Compound & Symmetry & System & Functional & Remark & Result \\
\hline
C$_{26}$H$_{32}$N$_2$O$_2$ & P1, No. 1 & - & ML-r2SCAN+rVV10 & - & formation energy -0.1 eV per atom \\
CrMoSb$_4$ & Pm, No. 6 & - & ML-r2SCAN+rVV10 & - & bulk modulus 81 GPa \\
Si$_{0.48}$Al$_{0.39}$Y$_{0.13}$O$_{0.63}$N$_{0.74}$ glass & - & - & ML-r2SCAN+rVV10 & a learned potential made the glass & density 3.4 g/cm³ \\
cubic VFeSb (110)/rhombohedral LaAlO$_3$ (10-14), lattice match 2 & - & - & ML-r2SCAN+rVV10 with HSE06 band edges & - & valence offset (film less substrate) 3.4 eV \\
CePbCl & C2/m, No. 12 & - & ML-r2SCAN+rVV10 & - & formation energy -1.6 eV per atom \\
Cu$_2$Nb$_8$O$_{21}$ & R3m, No. 160 & - & ML-r2SCAN & - & formation energy -2.6 eV per atom \\
Sc$_3$Sb$_2$Se & Immm, No. 71 & - & ML-r2SCAN & - & bulk modulus 74 GPa \\
B2NiRuS6 & P21/c & neutral B vacancy, B-rich & ML-r2SCAN+U & - & formation energy 2.8 eV \\
MnCoSn(10-11) surface & P6$_3$/mmc, No. 194 & - & ML-r2SCAN & - & surface energy 1.1 J/m² \\
LiVSiO$_4$(101) surface & Pnma, No. 62 & from the bulk band edges & ML-r2SCAN & - & ionization energy 4.2 eV \\
rhombohedral KSmS$_2$ (10-14)/orthorhombic AlGaN$_2$ (100) [wurtzite (11-20)] & - & - & ML-r2SCAN+rVV10 with HSE06 band edges & 4f levels left out & valence offset (film less substrate) 0.1 eV \\
amorphous SiO$_2$/HfO$_2$ stack with an oxide layer whose cations are 75% lead and 25% scandium & - & - & ML-r2SCAN & a learned potential made the glass; this method failed a lab check; the HfO2 is largely crystalline & threshold shift -0.76 V \\
Li$_4$ScZnGa$_2$Cu$_3$ & P4/mmm, No. 123 & - & ML-r2SCAN & - & plasma energy in r2SCAN 5.8 eV \\
YSc2Rh3 & P4/mmm & - & ML-r2SCAN & - & bulk modulus 135 GPa \\
TiIr$_2$Pt & P4/mmm, No. 123 & - & ML-r2SCAN & - & shear modulus 188 GPa \\
bilayer CoPSe$_3$ & - & - & ML-r2SCAN+rVV10 & this method failed a lab check & work of separation 0.30 J/m² \\